Estimates from a network trained on simulations for real and hypothetical materials

At the ML-r²SCAN level, Mn10Po9Te3H2 in P63/mmc shows a bulk modulus of 36.4 GPa.
According to ML-r²SCAN, the (001) surface of Sc2V5Co6Ga2Sb5 in I-4m2 has a surface energy of 1.05 J/m².
According to an ML model of a dielectric-dependent hybrid with spin–orbit coupling, the junction between β-Al0.75In0.5Ga0.75O3 and β-(Al0.625Ga0.375)2O3, coherently strained to (010)-oriented β-Al0.25Ga1.75O3 (remark: this method failed a lab check) has a hole barrier from the first layer into the second of 0.14 eV.
According to ML-r²SCAN+rVV10, the YZn (110)/ThRh3 (110) interface (remark: this method failed a lab check) has a work of separation of 4.14 J/m².
According to ML-r²SCAN, BiNb/amorphous hafnium oxide (remark: a learned potential made the glass) has a unrelaxed work of separation of 0.23 J/m².
According to ML-r²SCAN, Zn5SiAs in P4/mmm has an estimated band gap of 0.00 eV.
According to ML-r²SCAN+rVV10 with HSE06 band edges, copper (111)/α-In2Se3 monolayer (tetrahedral indium down) (remark: this method failed a lab check) has an electron barrier of 0.28 eV.
According to ML-r²SCAN+rVV10, Na3TlBi4Te4Se4 in P1 has an energy of formation of -0.62 eV per atom.
At the ML-HSE level, a (1-10) slab of RbAsIF3 in P-1 (from the bulk band edges) shows an ionization potential of 6.40 eV.
According to ML-DD-RSH-CAM, Au on Hg's site in Hg2Y2O7·2H2O in P-1 (remark: further charges may be stable) has a transition level above valence band (0/-1) of 3.76 eV.
At the ML-r²SCAN level, intermetallic Y2ZrSc15In6 in Pbcm shows a plasma frequency of 1.43 eV.
At the ML-r²SCAN with hybrid band edges level, an amorphous Sm0.6Ti0.4O1.7 gate dielectric on 4H-SiC (remark: a learned potential made the glass; this method failed a lab check; 4f levels left out) shows an electron barrier of -0.08 eV.
At the ML-r²SCAN+rVV10 level, TiAl(101) on BaO-ended BaTiO3(001) (cubic perovskite structure) (remark: this method failed a lab check) shows a work of separation of 0.96 J/m².
According to ML-r²SCAN, the (100) surface of ThRuAsN in P4/nmm has a surface energy of 1.48 J/m².
At the ML-HSE06 with spin–orbit coupling level, the junction between In0.1875Al0.6875Ga0.125N and InAlN (In content 25%), coherently strained to (10−10)-oriented Al0.75Ga0.25N (remark: this method failed a lab check) shows an electron barrier from the first layer into the second of -0.17 eV.
According to ML-HSE, interstitial As in Cl2AsP in R3m (remark: further charges may be stable) has a transition level above valence band (0/-1) of 1.84 eV.